Rough figures, taken from calculations and perturbed at random

monoclinic hafnium oxide (No. 14), Al_Hf-Sr_Hf associate by approximate HSE (remark: the host may rearrange around Al_Hf–Sr_Hf(0); the host may rearrange around Sr_Hf(0)) → pair binding energy (energy released on pairing) for Al_Hf^{0} + Sr_Hf^{0} ⇌ (Al_Hf–Sr_Hf)^{0} 1.34 eV